# Values estimated by a neural network (not simulated directly)

[ML-HSE06 with spin–orbit coupling] interface of GaAs1−xSbx (x = 0.375) with In0.625Ga0.375As0.5P0.5, (001) orientation, at the in-plane lattice constant of InP (remark: this method failed a lab check): Ec(In0.625Ga0.375As0.5P0.5) - Ec(GaAs0.625Sb0.375) = -0.17 eV
[ML-r2SCAN] Ca2CoPtN in P4/mmm, (101) surface: work function φ = 2.80 eV
[ML-r²SCAN+rVV10] amorphous Hf61Zr23Ni9Si7 oxide (remark: a learned potential made the glass): per-atom formation energy = -3.56 eV/atom
[ML-r2SCAN] YScSb in F-43m, (331) surface: work function φ = 3.18 eV
[ML-HSE06 with spin–orbit coupling] GaAs/In0.1875Al0.375Ga0.4375As0.75Sb0.25 on GaAs(001) (remark: this method failed a lab check): Ev(GaAs) - Ev(In0.1875Al0.375Ga0.4375As0.75Sb0.25) = -0.28 eV
[ML-r²SCAN+rVV10] NbSe2/1L-SnS2: work of adhesion W_adh for rigid separation = 0.24 J/m²
[ML-r2SCAN] BaSrSi2Ge2O10 in #14: isotope-pure κph at T = 300 K, averaged over directions (BTE, r2SCAN) = 2.15 W/mK
[ML-r²SCAN+rVV10 on a learned potential's paths] Sr5P8 in #12, strontium vacancy diffusion, ion charge: 2, path: the easiest: migration energy = 1.48 eV
[ML-r²SCAN+U] V3ZnH2O3F5 in #4: modulus of elasticity in shear = 48.4 GPa
[ML-r²SCAN with hybrid band edges] film of a-Ga0.8Zr0.2O1.37N0.15 on GaN (remark: a learned potential made the glass; this method failed a lab check): conduction band discontinuity (Ga0.8Zr0.2O1.37N0.15 minus GaN) = 0.66 eV
[ML-r2SCAN] TaB2 on ZnO(000-1): interface energy = -1.10 J/m²
[ML-r²SCAN+rVV10 with HSE06 band edges] Ta2C(0001)/AlN(0001)A interface (remark: this method failed a lab check): ΦBn = 2.63 eV
[an ML model of a dielectric-dependent hybrid with spin–orbit coupling] interface of PbTixGe1−xO3 (x = 0.5) with KTaO3, (001) orientation, at the in-plane lattice constant of YScO3 (remark: this method failed a lab check): Ec(KTaO3) - Ec(PbTi0.5Ge0.5O3) = -0.35 eV
[ML-HSE06] CsSmCdTe3 in Cmcm, (011) surface, from the bulk band edges (remark: 4f levels left out): E_vac − E_VBM = 5.06 eV
[ML-r²SCAN with hybrid band edges] film of a-Ta0.9Al0.1Se2.4 on Si (remark: a learned potential made the glass; this method failed a lab check): conduction band discontinuity (Ta0.9Al0.1Se2.4 minus Si) = 0.89 eV
[ML-r²SCAN+rVV10] amorphous Mg76Si15Cu9 oxide (remark: a learned potential made the glass): density = 3.15 g/cm3
[ML-r2SCAN] non-crystalline (Sc2O3)0.515(GeO2)0.394(TiO2)0.091 (remark: a learned potential made the glass): predicted E_gap (incl. tail states) = 3.71 eV
[ML-r²SCANh] Hf2Ni2AlBi in #84: clamped-ion dielectric permittivity ε(∞) = 18.7
[ML-r2SCAN] non-crystalline (TiO2)0.862(HfO2)0.113(Ta2O5)0.026 (remark: a learned potential made the glass): static dielectric constant ε0 = 29.4
[ML-r²SCAN+rVV10] MgCl2 homobilayer (parent space group 164) (remark: this method failed a lab check): interlayer separation energy = 0.168 J/m²
[ML-r²SCAN+rVV10] Cu2CdCl3Br in #166: hole eff. mass = 5.6 m_0
[an ML model of a dielectric-dependent hybrid with spin–orbit coupling] interface of β-Al0.25In0.5Ga1.25O3 with β-(AlxGa1−x)2O3 (x = 0.375), (−201) orientation, at the in-plane lattice constant of β-Ga2O3 (remark: this method failed a lab check): Ec(β-Al0.75Ga1.25O3) - Ec(β-Al0.25In0.5Ga1.25O3) = 0.63 eV
[ML-r2SCAN] a-Al2O3 covered by Ca3Au, with 4.5 O/nm² at the interface (remark: a learned potential made the glass; this method failed a lab check): gate electrode EWF = 3.29 eV
[ML-r2SCAN] W2CuAl5 in #123: bulk elastic modulus = 171 GPa
[ML-r²SCAN+rVV10] Pb2MgCl6 in P-3, (11-22) surface: E_vac − E_VBM = 7.53 eV
[ML-r²SCAN with HSE06's shift] non-crystalline (La2O3)0.85(Y2O3)0.15 (remark: a learned potential made the glass; this method failed a lab check): predicted Tauc bandgap Eg = 4.91 eV
[ML-DD-RSH-CAM] MgTa2O6 in P42/mnm, W on Ta's site (remark: further charges may be stable): (0/+1) level relative to the valence band maximum = 3.61 eV
[ML-HSE06 with spin–orbit coupling] interface of CdTe with In0.625Ga0.375As0.625Sb0.375, (110) orientation, at the in-plane lattice constant of CdTe (remark: this method failed a lab check): Ev(CdTe) - Ev(In0.625Ga0.375As0.625Sb0.375) = -0.63 eV
[ML-r2SCAN] Ta5FeRu6 in #71: ρ(300 K) = 63 μΩ cm
[ML-RPBE] UAuSn in #186, (10-12) surface plane: ΔE_N (RPBE) = -1.24 eV
[ML-r²SCAN, quasi-harmonic to first order] Y5Sc4Ir4 in #189: average linear CTE at 300 K (r2SCAN) = 10.9 ppm/K
[ML-r2SCAN] Tl3In7S12 in #4: hole eff. mass = 2.31 m_0